Surrogate-model predictions

Crystal; Space group; System; Method; Result
beta-Ga2O3; C2/m; Na on Ga's site next to a vacancy of O; ML-estimated HSE06; binding energy of the complex formed via Na_Ga(-1) + v_O(+2) → Na_Ga–v_O(+1) 1.87 eV
m-HfO2; -; N_i interstitial beside Al replacing a Hf atom; ML-predicted HSE06; neutral complex dissociation energy 3.05 eV
ZrSiO4; I41/amd; nearest-neighbor pair of interstitial O and a Sr_Zr substitution; estimated HSE06; complex binding energy for total charge +1 1.34 eV
cassiterite (SnO2); -; nearest-neighbor pair of Ta on the Sn site and substitutional Re on the Sn sublattice; ML-estimated HSE06; neutral binding energy -0.16 eV
wurtzite GaN; -; Ag at a site normally held by Ga and a single As atom replacing N side by side; ML-HSE06; energy gain upon Ag_Ga(0) + As_N(0) → Ag_Ga–As_N(0) 1.29 eV
2H-MoS2; P63/mmc; Ga_Mo substitution next to O in place of one S atom; estimated HSE06; binding energy for E_F pinned at the valence band's top 0.31 eV
alpha-quartz SiO2; -; Ge substituting for Si paired with a Re_Si substitution; ML-estimated HSE06; binding energy (positive if they attract) (Ge_Si(0) + Re_Si(-1) → Ge_Si–Re_Si(-1)) 0.52 eV
Hf0.5Zr0.5O2 in hafnia's polar orthorhombic form, with Hf and Zr in alternate (001) planes; -; Ta atom occupying a Hf site beside B at a Zr site; ML-HSE06; stabilization energy of the pair in B_Zr(0) + Ta_Hf(+1) → B_Zr–Ta_Hf(+1) 0.32 eV
hafnon (HfSiO4); -; nearest-neighbor pair of Nb on the Hf site and a La_Si substitution; ML-HSE06; neutral-state association energy 3.24 eV
sinoite (Si2N2O); -; nearest-neighbor pair of a Mg atom occupying a Si site and As substituting for O; ML-predicted HSE06; binding energy with pair and constituents neutral 3.23 eV
InGaZnO4; P2/m; Nb_Ga-Cr_i complex, an ordered alloy; ML-HSE06; E_B (neutral) 0.38 eV
c-In2O3; -; interstitial Cr as a nearest neighbour of a single C atom replacing O; ML-predicted HSE06; fixed-charge binding energy (q = +4) 0.29 eV
4H-SiC; -; O_C-Cl_i complex; ML-HSE06; pair binding energy for a Fermi level at mid-gap 1.69 eV
bixbyite Sc2O3; -; extra, interstitial Fe atom paired with interstitial O; estimated HSE06; binding energy when E_F lies at mid-gap 1.31 eV
beta-Si3N4; -; Re at a Si site beside Ca at a Si site; surrogate HSE06; energy lowering upon pairing, Ca_Si(-2) + Re_Si(+1) → Ca_Si–Re_Si(-1) 1.49 eV
MgO; Fm-3m; Y substituting for Mg as a nearest neighbour of Hf at a site normally held by Mg; ML-HSE06; pair binding energy (Hf_Mg(+2) + Y_Mg(+1) → Hf_Mg–Y_Mg(+3)) -0.86 eV
alpha-Ge; -; vacancy of Ge next to interstitial K; ML-estimated HSE06; binding energy (positive if they attract) (between neutral defects) 1.51 eV
wurtzite AlN; P63mc; Li_Al-Cl_i pair; ML-predicted HSE06; complex binding energy for total charge 0 2.13 eV
diamond cubic Si; Fd-3m; interstitial Cl next to interstitial vanadium (V, which isn't a vacancy); estimated HSE; binding energy (positive if they attract) (Cl_i(+1) + vanadium_i(0) → Cl_i–vanadium_i(+1)) 1.07 eV
zinc-blende GaAs; -; 1NN complex of the Cu_i defect with the O interstitial; ML-HSE06; binding energy (attraction positive) for Cu_i(+1) + O_i(0) → Cu_i–O_i(+1) 0.25 eV
cubic Y2O3; Ia-3; Cl_O-Si_Y complex; ML-HSE06; binding energy (Fermi level at the conduction band's bottom) 1.69 eV
B4 ZnO; -; interstitial N atom as a nearest neighbour of the C_i defect; ML-predicted HSE06; binding energy (positive if they attract) (C_i(+1) + N_i(-1) → C_i–N_i(0)) 2.25 eV
θ-Al2O3; C2/m; Hf_Al substitution paired with Te on the O site; ML-estimated HSE06; binding energy (positive if they attract) (Hf_Al(+1) + Te_O(+3) → Hf_Al–Te_O(+4)) -0.88 eV
quartz-type GeO2; -; complex of a Hf_Ge substitution and a Na interstitial; ML-HSE06; binding energy evaluated at the host's own trapped hole's level 0.05 eV
wurtzite BeO; -; interstitial Cr next to interstitial Ni; ML-predicted HSE06; binding energy (positive if they attract) (Cr_i(+2) + Ni_i(+2) → Cr_i–Ni_i(+4)) -2.26 eV
monoclinic ZrO2; P21/c; interstitial Fe adjacent to the O vacancy; ML-predicted HSE06; binding energy (attraction positive) for v_O(+2) + Fe_i(+2) → v_O–Fe_i(+4) -0.21 eV
cubic BAs; -; N_i defect next to substitutional Zr on the B site; ML-predicted HSE06; energy released by the reaction Zr_B(+1) + N_i(-1) → Zr_B–N_i(0) 1.04 eV
bulk hexagonal BN; -; first-neighbour pair formed by O substituting for N and the Fe-on-B substitution; ML-predicted HSE06; pair binding energy at total charge 0 2.87 eV
diamond; -; As on the C sublattice directly beside interstitial N; estimated HSE06; binding energy for E_F pinned at mid-gap 0.86 eV
CuAu-I ordered InGaAs2; P-4m2; Ba replacing a Ga atom paired with a Be_In substitution, an ordered alloy; ML-predicted HSE06; energy released by the reaction Ba_Ga(0) + Be_In(-1) → Ba_Ga–Be_In(-1) 0.66 eV
tungstenite (WS2); P63/mmc; nearest-neighbor pair of a potassium atom occupying a tungsten site and calcium substituting for tungsten; ML-HSE06; binding energy (positive if they attract) (Ca_W(-2) + K_W(-1) → Ca_W–K_W(-3)) 0.67 eV
zinc-blende SiGe; F-43m; gold in place of one germanium atom next to rhenium in place of one germanium atom, an ordered alloy; ML-estimated HSE06; pair binding energy at total charge 0 0.91 eV